Crystal & Theory & Remark & Predicted band gap (tail states included) [eV] \\
\hline
amorphous Ga0.46Sc0.38Sr0.16O0.755N0.443 & ML-DFT (r2SCAN) & a learned potential made the glass & 2.66 \\